crystal & symmetry & method & conduction-band effective mass [m0] \\
\hline
Ca4Ho3O13TaZn2 & P2_1/c & ML-r2SCAN & 1.1 \\
O2H8Y2 & P21/c & ML-r2SCAN+rVV10 & 1.1 \\
CdHgMgSe3TeZn & P2_1 & ML-r2SCAN+rVV10, without spin-orbit coupling, over all directions & 0.13 \\
Ga2Te3 & P6_1 & ML-r2SCAN+rVV10 & 0.4 \\
BaZn2BeO4 & C2/c & ML-r2SCAN & 0.4 \\
CdCu2Mn3O24P6 & P1 & ML-r2SCAN+U & 7 \\
KSn2P5O15 & Pc & ML-r2SCAN & 2.3 \\
Ca2CdCl8Pb & P2/m & ML-r2SCAN+rVV10 & 1.1 \\
As2S2Te & Pmmn & ML-r2SCAN+rVV10 & 0.21 \\
Cs3NaSe6Zr2 & C2/m & ML-r2SCAN+rVV10 & 0.9 \\
InLa3O6 & P2_1/m & ML-r2SCAN & 0.6 \\
Mg3Mn2Fe2NiO11 & Cmcm & ML-r2SCAN+U & 2.0 \\
C9H4N2O4Pb & P2_1/c & ML-r2SCAN+rVV10 & 4 \\
PmP2O6Br & P21 & ML-r2SCAN+rVV10 & 1.2 \\
Ca2NiTlO6 & P21/c & ML-r2SCAN+U & 1.9 \\
Cs2KTaTe4 & I-42m & ML-r2SCAN+rVV10 & 0.8 \\
Ca2O5Rb4Zn2 & P1 & ML-r2SCAN & 1.0 \\
Ca2AsH & P4/nmm & ML-r2SCAN+rVV10 & 0.5 \\
CoKNa2O2 & I4/mmm & ML-r2SCAN & 1.2 \\
C15H18BrNO4S & P2_1 & ML-r2SCAN & 8 \\
EuCl3 & C2/m & ML-r2SCAN+rVV10 & 13 \\
Cs3Ga9Ge2Te12S6 & P2/m & ML-r2SCAN+rVV10 & 0.6 \\
C14H6K2O18Tb2 & P-1 & ML-r2SCAN+rVV10 & 7 \\
C13H13SeO & P-1 & ML-r2SCAN+rVV10 & 4 \\
BaCuNa5O7Sb & P2 & ML-r2SCAN & 10 \\
Nb7N3O9F24 & P-1 & ML-r2SCAN & 37 \\
BrCuHO & P-1 & ML-HSE06 with spin-orbit coupling where it matters, over all directions & 4 \\
BaF7Sr2 & C2/m & ML-r2SCAN & 14 \\
Be2CoO7Sr2Y & Fmmm & ML-r2SCAN+U & 3 \\
CoHo2O5Sr & P-1 & ML-r2SCAN+U & 5 \\
BeF4H8N2 & Pnma & ML-r2SCAN+rVV10 & 0.6 \\
F4NiSr & Cmcm & ML-r2SCAN+U & 11 \\